Machine-learning estimates for real and hypothetical materials.

We ran ML-r2SCAN+rVV10 on K6TeCl4 [Cmcm, no. 63] and found that its estimated minimum direct band gap with spin-orbit coupling is 1.92 eV.
We ran ML-DFT-r2SCAN on RbNaThO3 [C2/c] and found that its estimated minimum direct band gap with spin-orbit coupling is 3.72 eV.
We ran ML-DFT-HSE06 on ordered Sn0.25Si0.75Te [R3m, no. 160] and found that its estimated minimum direct band gap with spin-orbit coupling is 0.43 eV.
We ran ML-DFT-HSE06 on Cs3LaBi2Se6 [P2/c] and found that its estimated minimum direct band gap with spin-orbit coupling is 1.93 eV.